Surrogate-model predictions

{"compound": "anatase TiO2", "system": "V_O-mediated Se_O diffusion, net charge 0", "method": "ML-estimated HSE06", "migration barrier [eV]": 2.89}
{"compound": "Al2O3", "space_group": "R-3c", "system": "Fe migration by the interstitial mechanism, corundum, charge 0", "method": "ML-estimated r²SCAN", "migration barrier [eV]": 2.2}
{"compound": "SiC", "space_group": "F-43m", "system": "Mn migration by the vacancy mechanism, 3C, on C's site, paired with a vacancy of C, charge -1", "method": "estimated HSE06", "migration barrier [eV]": 5.01}
{"compound": "tetragonal ZrO2", "system": "diffusion of interstitial Ge, net charge 0", "method": "ML-estimated r²SCAN", "migration barrier [eV]": 1.37}
{"compound": "diamond-cubic C", "system": "diffusion of interstitial Cu, doubly positive", "method": "ML-estimated r²SCAN", "migration barrier [eV]": 0.67}
{"compound": "La2O3", "space_group": "P-3m1", "system": "As migration by the interstitial mechanism, hexagonal, charge +1", "method": "ML-estimated r²SCAN", "migration barrier [eV]": 0.98}
{"compound": "WC-type TaN", "system": "V_N-mediated Ge_N diffusion", "method": "surrogate r²SCAN", "migration barrier [eV]": 5.15}
{"compound": "ZnSe", "system": "diffusion of interstitial C, doubly positive", "method": "ML-estimated r²SCAN", "migration barrier [eV]": 0.88}
{"compound": "TiSi2", "space_group": "Fddd", "system": "Al migration by the vacancy mechanism, C54, on Si's site, paired with a vacancy of Si", "method": "estimated r²SCAN", "migration barrier [eV]": 1.06}
{"compound": "HfO2", "space_group": "Pca21", "system": "Mn migration by the interstitial mechanism, polar orthorhombic, charge +1", "method": "ML-predicted HSE06", "migration barrier [eV]": 2.41}
{"compound": "rhombohedral TaLiO3", "system": "diffusion of interstitial Pd, net charge 0", "method": "estimated r²SCAN", "migration barrier [eV]": 0.79}
{"compound": "rock salt TiC", "system": "V_C-mediated Sn_C diffusion", "method": "ML-estimated r²SCAN", "migration barrier [eV]": 5.82}